{"formula": "monoclinic Br8 Fe2 K1 Pd1", "sg": "Cm, #8", "xc": "ML-r2SCAN+U+rVV10", "CBM effective mass [m₀]": 4}
{"formula": "cubic Gd3 O6 Y1", "sg": "Ia3̄, #206", "xc": "ML-DFT-r2SCAN", "CBM effective mass [m₀]": 0.6}
{"formula": "orthorhombic In1 Ir1 La1 O6", "sg": "P2₁2₁2₁, #19", "xc": "ML-DFT-r2SCAN", "CBM effective mass [m₀]": 5}
{"formula": "monoclinic I2 O6 Zn1", "sg": "P2₁, #4", "xc": "ML-DFT-r2SCAN", "CBM effective mass [m₀]": 1.7}
{"formula": "cubic Al1 S1", "sg": "P2₁3, #198", "xc": "ML-r2SCAN+rVV10", "CBM effective mass [m₀]": 1.0}
{"formula": "orthorhombic Br4 In2 Pb1", "sg": "Pbam, #55", "xc": "ML-r2SCAN+rVV10", "CBM effective mass [m₀]": 0.5}
{"formula": "orthorhombic Ce1 F12 Fr1 Os1 Rb2", "sg": "Immm, #71", "xc": "ML-DFT-r2SCAN", "CBM effective mass [m₀]": 38}
{"formula": "rhombohedral As1 Ca2 F1", "sg": "R3̄m, #166", "xc": "ML-DFT-r2SCAN", "CBM effective mass [m₀]": 0.5}
{"formula": "rhombohedral Cr2 F9 In1 O3 W2", "sg": "R32, #155", "xc": "ML-DFT-r2SCAN", "CBM effective mass [m₀]": 3}
{"formula": "monoclinic Ag2 O4 Os1", "sg": "C2/c, #15", "xc": "ML-DFT-r2SCAN", "CBM effective mass [m₀]": 2.4}
{"formula": "Cs2HgSe2", "sg": "Ibam", "xc": "ML-r2SCAN+rVV10", "CBM effective mass [m₀]": 0.3}
{"formula": "rhombohedral Pa1 Sc1 Se4", "sg": "R3̄m, #166", "xc": "ML-DFT-r2SCAN", "CBM effective mass [m₀]": 4}
{"formula": "triclinic Fe7 O47 Sr15 Te7 V2", "sg": "P1, #1", "xc": "ML-r2SCAN+U", "CBM effective mass [m₀]": 1.7}
{"formula": "cubic Na2 O12 W3 Zn2", "sg": "P2₁3, #198", "xc": "ML-DFT-r2SCAN", "CBM effective mass [m₀]": 8}
{"formula": "triclinic F13 Sb2", "sg": "P1̄, #2", "xc": "ML-DFT-HSE06", "CBM effective mass [m₀]": 19}
{"formula": "K2InCrBr6", "sg": "P-1", "xc": "ML-r2SCAN+U+rVV10", "CBM effective mass [m₀]": 2.1}
{"formula": "monoclinic F8 Ga3 K1", "sg": "C2/m, #12", "xc": "ML-r2SCAN+rVV10", "CBM effective mass [m₀]": 1.1}
{"formula": "rhombohedral O6 Se1 Tl6", "sg": "R3̄, #148", "xc": "ML-DFT-r2SCAN", "CBM effective mass [m₀]": 0.7}
{"formula": "orthorhombic Be1 P2 Si1", "sg": "Pmc2₁, #26", "xc": "ML-r2SCAN+rVV10", "CBM effective mass [m₀]": 0.4}
{"formula": "SrPdV2O8", "sg": "P-3", "xc": "ML-DFT-r2SCAN", "CBM effective mass [m₀]": 6}
{"formula": "orthorhombic Ge1 I6 V2", "sg": "Aem2, #39", "xc": "ML-r2SCAN+rVV10", "CBM effective mass [m₀]": 1.3}
{"formula": "monoclinic O8 P2 Sr1 Ta1", "sg": "C2/m, #12", "xc": "ML-DFT-r2SCAN", "CBM effective mass [m₀]": 5}
{"formula": "Ba9P4S15", "sg": "R3m", "xc": "ML-r2SCAN+rVV10", "CBM effective mass [m₀]": 1.5}
{"formula": "CoZnB5O10", "sg": "P21/c", "xc": "ML-DFT-r2SCAN", "CBM effective mass [m₀]": 20}
{"formula": "monoclinic Cu1 Rb1 Se3", "sg": "C2/c, #15", "xc": "ML-r2SCAN+rVV10", "CBM effective mass [m₀]": 0.6}
{"formula": "rhombohedral Cu1 F6 La1", "sg": "R3̄, #148", "xc": "ML-DFT-r2SCAN", "CBM effective mass [m₀]": 28}
{"formula": "orthorhombic Li7 S2 Sb1", "sg": "Imm2, #44", "xc": "ML-r2SCAN+rVV10", "CBM effective mass [m₀]": 0.4}
{"formula": "cubic Cs2 Fe1 N6 O6 Yb1", "sg": "Fm3̄m, #225", "xc": "ML-DFT-r2SCAN", "CBM effective mass [m₀]": 17}
{"formula": "monoclinic ZnH₁₂C₇Br₂N₇O₆", "sg": "Cc, #9", "xc": "ML-r2SCAN+rVV10", "CBM effective mass [m₀]": 16}
{"formula": "monoclinic Ag2 F8 Ge1 Sr1", "sg": "P2/m, #10", "xc": "ML-DFT-r2SCAN", "CBM effective mass [m₀]": 0.6}
{"formula": "orthorhombic F6 Fr1 Ga1 Mg1", "sg": "Imma, #74", "xc": "ML-DFT-r2SCAN", "CBM effective mass [m₀]": 0.5}
{"formula": "rhombohedral F6 Ge1 Ni1", "sg": "R3̄, #148", "xc": "ML-DFT-r2SCAN", "CBM effective mass [m₀]": 10}